Estimated by a model fitted to DFT

{"compound": "tetragonal GeO2", "system": "complex of a single Ga atom replacing Ge and the Sr-on-Ge substitution at nearest-neighbour separation", "method": "ML-predicted HSE06", "remark": "shallow levels aren't counted", "transition level above valence band (+1/0) [eV]": 0.49}
{"compound": "zinc-blende GaP", "system": "Ag on Ga's site next to Ta on Ga's site", "method": "ML-HSE06", "remark": "shallow levels aren't counted", "transition level above valence band (+1/0) [eV]": 0.24}
{"compound": "C", "space_group": "Fd-3m", "system": "Sn on C's site next to interstitial Fe", "method": "estimated HSE06", "remark": "shallow levels aren't counted", "(0/-1) level measured from the valence band maximum [eV]": 4.18}
{"compound": "4H-SiC", "system": "1NN complex of Bi occupying one C site with Sc on the Si sublattice", "method": "ML-HSE06", "remark": "shallow levels aren't counted", "ε(+2/+1) − E_V [eV]": 0.33}
{"compound": "m-ZrO2", "system": "Y occupying one Zr site adjacent to Si substituting for O", "method": "ML-estimated HSE06", "remark": "shallow levels aren't counted", "+3/+1 charge-state transition energy above the VBM [eV]": 3.03}
{"compound": "monoclinic HfO2", "space_group": "P21/c", "system": "Co interstitial next to a K_i interstitial", "method": "ML-predicted HSE06", "remark": "shallow levels aren't counted", "energy of the +4/+3 transition above the valence band top [eV]": 1.19}
{"compound": "zircon-type ZrSiO4", "system": "N_O-Cl_i complex", "method": "ML-estimated HSE06", "remark": "shallow levels aren't counted", "thermodynamic +4/+2 level above the valence band [eV]": 0.73}
{"compound": "Hf0.5Zr0.5O2 in hafnia's polar orthorhombic form, with Hf and Zr in alternate (001) planes", "system": "Sr replacing a Hf atom beside Ca at a Hf site", "method": "surrogate HSE06", "remark": "shallow levels aren't counted", "position of the 0/-2 level above the VBM [eV]": 1.28}